Values estimated by a neural network for possibly hypothetical materials (not first-principles results).

With ML-DFT-r2SCAN, we obtain for Cd4TeSe3 (P-43m) a r2SCAN-calculated ε_inf of 6.9.

With ML-r2SCAN+U and HSE06, we obtain for CaNiSe2O8 (No. 119) an electronic dielectric constant of 3.1.

With ML-DFT-r2SCAN, we obtain for ScLiGeS4 (No. 126) a r2SCAN-calculated ε_inf of 5.9.

With ML-r2SCAN and r2SCAN+rVV10, we obtain for BeLiP (No. 216) an electronic dielectric constant of 7.6.

With ML-DFT-HSE06, we obtain for BaCl2·2H2O (No. 15) an electronic dielectric constant of 2.7.

Calculations on C6H12ZnO14Si2 (No. 2) with ML-DFT-HSE06 yield an electronic dielectric constant of 2.4.

With ML-DFT-r2SCAN, we obtain for ZnCaPF (No. 4) an electronic dielectric constant of 6.2.

With ML-HSE06, on the structure from r2SCAN, we obtain for In3Be2BS8 (No. 81) an ion-clamped dielectric constant from the HSE06 hybrid functional of 5.5.

Calculations on MgCdGe2As4 (I-4) with ML-DFT-r2SCAN yield an electronic dielectric constant of 12.

Calculations on Hf4AlBaO3N5 (No. 36) with ML-DFT-HSE06 yield an electronic dielectric constant of 5.2.

Calculations on Mn2TiSr2O8 (No. 12) with ML-DFT-HSE06 yield an electronic dielectric constant of 4.6.

With ML-HSE06, on the structure from r2SCAN+U, we obtain for V2Ni2CuO8 (No. 14) an electronic dielectric constant of 4.5.